ML-r2SCAN+rVV10 with HSE06 band edges gives cubic Mg₂Ge(110) on a cubic KCl(100) substrate a valence offset (film less substrate) of 5.3 eV.